At the ML-r²SCAN level, amorphous Si51Al45Ti4 oxynitride with 28% N (remark: a learned potential made the glass) shows an estimated gap with tail states of 2.50 eV. At the ML-r²SCAN+D3 level, a-Sb₃₄Se₆₆ (remark: a learned potential made the glass) shows an estimated band gap excluding tail states of 1.12 eV. At the ML-HSE06 level, amorphous Si86Al10Y4 oxide (remark: a learned potential made the glass) shows an estimated gap with tail states of 6.16 eV. According to ML-r²SCAN, a-Al₀.₄₁Si₀.₃₅Sr₀.₁₃La₀.₁₁O₁.₆₁ (remark: a learned potential made the glass) has an estimated gap with tail states of 4.32 eV. At the ML-r²SCAN+D3 level, a-Ge₁₇S₂₄Sb₁₈Se₄₁ (remark: a learned potential made the glass) shows an estimated band gap excluding tail states of 1.91 eV. According to ML-r²SCAN, amorphous Si63Ta37 oxide (remark: a learned potential made the glass) has an estimated gap with tail states of 4.11 eV. According to ML-r²SCAN, a-Si₀.₆₂La₀.₂₇Al₀.₁₁O₁.₈₁ (remark: a learned potential made the glass) has an estimated gap with tail states of 4.49 eV. At the ML-HSE06 level, a-As₂₁Ge₉Si₅₆Te₁₄ (remark: a learned potential made the glass) shows an estimated band gap excluding tail states of 1.74 eV. At the ML-HSE06 level, a-Si₀.₇₄Mg₀.₂₃Y₀.₀₃O₁.₇₅₅ (remark: a learned potential made the glass) shows an estimated gap with tail states of 5.65 eV. According to ML-HSE06, a-Si₀.₇₉Y₀.₁₂Sr₀.₀₉O₁.₈₅ (remark: a learned potential made the glass) has an estimated gap with tail states of 5.76 eV. According to ML-r²SCAN+D3, a-Ge₁₁Se₆₄Si₂₅ (remark: a learned potential made the glass) has an estimated band gap excluding tail states of 2.10 eV. At the ML-r²SCAN level, a-Ti₀.₅₁Y₀.₄Si₀.₀₉O₁.₈ (remark: a learned potential made the glass) shows an estimated gap with tail states of 3.24 eV. According to ML-HSE06, a-Ga₆₉Se₃₁ (remark: a learned potential made the glass) has an estimated band gap excluding tail states of 1.96 eV. According to ML-r²SCAN, a-Si₀.₅₈La₀.₂₃Y₀.₁₅Ti₀.₀₄OxNy (N/(N+O) = 0.31) (remark: a learned potential made the glass) has an estimated gap with tail states of 2.81 eV. At the ML-HSE06 level, a-GeOxNy (N/(N+O) = 0.23) (remark: a learned potential made the glass) shows an estimated gap with tail states of 3.50 eV. According to ML-r²SCAN, amorphous Sc48Si30La22 oxide (remark: a learned potential made the glass) has an estimated gap with tail states of 4.30 eV.